These calculated values have been blurred a little, so none is exact

{"compound": "bixbyite indium sesquioxide", "system": "Al_In-Mg_In complex", "method": "approximate HSE", "pair binding energy (Al_In⁰ + Mg_In⁰ → (Al_In-Mg_In)⁰, > 0 is attractive) [eV]": 0.33}
{"compound": "monoclinic HfO2", "space_group": "P21/c", "system": "Y on Hf's site next to interstitial F", "method": "approximate HSE", "remark": "Y_Hf–F_i can rearrange into a lower defect; F_i can rearrange into a lower defect", "pair binding energy (Fermi level at the conduction band minimum, > 0 is attractive) [eV]": 0.25}
{"compound": "rutile germanium oxide", "system": "N_O-Si_Ge complex", "method": "approximate HSE", "pair binding energy (neutral pair from neutral constituents, > 0 is attractive) [eV]": 0.11}
{"compound": "rhombohedral LaAlO3", "space_group": "R-3c", "system": "Ca on La's site next to Sr on La's site", "method": "approximate HSE", "pair binding energy (Ca_La⁺ + Sr_La⁰ → (Ca_La-Sr_La)⁺, > 0 is attractive) [eV]": 0.11}
{"compound": "CuAu-I ordered In0.5Ga0.5As", "space_group": "P-4m2", "system": "Si_In-Te_As complex, ordered alloy", "method": "approximate HSE", "pair binding energy (Si_In⁺ + Te_As⁺ → (Si_In-Te_As)²⁺, > 0 is attractive) [eV]": -0.71}
{"compound": "hexagonal La2O3", "space_group": "P-3m1", "system": "Zr on La's site next to a vacancy of O", "method": "approximate HSE", "remark": "a level of Zr_La(0) may be missing", "pair binding energy (neutral pair from neutral constituents, > 0 is attractive) [eV]": 0.31}
{"compound": "alpha-Al2O3", "space_group": "R-3c", "system": "Ge on Al's site next to Zn on Al's site", "method": "approximate HSE", "remark": "some electrons of Ge_Al–Zn_Al(-4) may be the host's own; Ge_Al–Zn_Al(-4) may not be converged; some electrons of Ge_Al(-3) may be the host's own", "pair binding energy (Fermi level at the conduction band minimum, > 0 is attractive) [eV]": -0.77}
{"compound": "gallium mononitride", "system": "Al_Ga-F_N complex", "method": "approximate HSE", "pair binding energy (Al_Ga⁰ + F_N⁰ → (Al_Ga-F_N)⁰, > 0 is attractive) [eV]": 0.58}
{"compound": "beta-trisilicon tetranitride", "system": "C_N-Ti_Si complex", "method": "approximate HSE", "pair binding energy (C_N⁻ + Ti_Si⁻ → (C_N-Ti_Si)²⁻, > 0 is attractive) [eV]": -1.04}
{"compound": "elemental silicon", "system": "Sb_Si-Ni_i complex", "method": "approximate HSE", "pair binding energy (neutral pair from neutral constituents, > 0 is attractive) [eV]": 0.15}
{"compound": "cubic boron monoarsenide", "system": "As_B-H_i complex", "method": "approximate HSE", "pair binding energy (Fermi level in the middle of the gap, > 0 is attractive) [eV]": 1.77}
{"compound": "ordered Hf0.5Zr0.5O2", "space_group": "Pc", "system": "W_Hf-V_Zr complex, ordered alloy", "method": "approximate HSE", "remark": "v_Zr can rearrange into a lower defect; a level of W_Hf–v_Zr may be missing", "pair binding energy (W_Hf⁺ + V_Zr⁴⁻ → (W_Hf-V_Zr)³⁻, > 0 is attractive) [eV]": 1.26}
{"compound": "4H-carborundum", "system": "As_Si-C_Si complex", "method": "approximate HSE", "pair binding energy (As_Si⁺ + C_Si⁰ → (As_Si-C_Si)⁺, > 0 is attractive) [eV]": 0.21}
{"compound": "baddeleyite (zirconium oxide)", "system": "C_O-Ga_Zr complex", "method": "approximate HSE", "pair binding energy (C_O³⁺ + Ga_Zr⁻ → (C_O-Ga_Zr)²⁺, > 0 is attractive) [eV]": 2.84}
{"compound": "indium gallium zinc oxide", "space_group": "P2/m", "system": "Li_Zn-Sn_In complex, ordered alloy", "method": "approximate HSE", "pair binding energy (Fermi level at the valence band maximum, > 0 is attractive) [eV]": 0.19}
{"compound": "anatase TiO2", "space_group": "I41/amd", "system": "Al on Ti's site next to interstitial H", "method": "approximate HSE", "remark": "the host may rearrange around Al_Ti(+1)", "pair binding energy (Fermi level at the host's own trapped hole's level, > 0 is attractive) [eV]": 0.03}